Machine-learning estimates for possibly hypothetical materials (not first-principles results).

[ML-r²SCAN] ZrTa2N3 [P-3m1]: ρ(300 K) = 24.0 μΩ cm
[ML-r²SCAN] Cs3Sr2CaF9 [P-3m1]: E_f = -3.68 eV per atom
[ML-r²SCAN] Ca₃La₆Ga₈GePt₃ [P3m1, no. 156]: average linear thermal expansion coefficient at room temperature = 13.0 ppm/°C
[ML-r²SCAN] MgSc₂O₄ [C2, no. 5]: shear modulus of elasticity = 85 GPa
[ML-HSE06] amorphous Mg-doped SiO₂ (7 cation % Mg) (remark: a learned potential made the glass): estimated band gap (tail states included) = 6.00 eV
[ML-r2SCAN+D3] amorphous germanium-antimony-selenium-sulfur (7 at.% Ge, 8 at.% Sb, 75 at.% Se and 10 at.% S) (remark: a learned potential made the glass): E_form = -0.02 eV per atom
[ML-r²SCAN] Y2Zr2N3 [R-3m]: average linear thermal expansion coefficient at room temperature = 6.9 ppm/°C
[ML-r2SCAN with HSE06 band edges] CuZn₃InS₅ [P1, no. 1], zinc-site lithium (LiZn) (remark: further charges may be stable): acceptor level (0/−) above E_v = 0.17 eV
[ML-r²SCAN] Ho₂Si₄Pd₂Rh(110) [Pmn2₁, no. 31]: E_vac − E_F = 3.93 eV
[ML-r²SCAN] Ta3C2As2 [P-3m1]: E_f = -0.53 eV per atom
[ML-r²SCAN] Ca₃Au–a-ZrO₂ interface (remark: a learned potential made the glass; this method failed a lab check): gate electrode EWF = 3.55 eV
[ML-r2SCAN with HSE06 band edges] Ba₃InAl₂O₈ [C2/m, no. 12], hydrogen in an interstitial position (Hᵢ) (remark: further charges may be stable): donor level (+/0) above E_v = 2.29 eV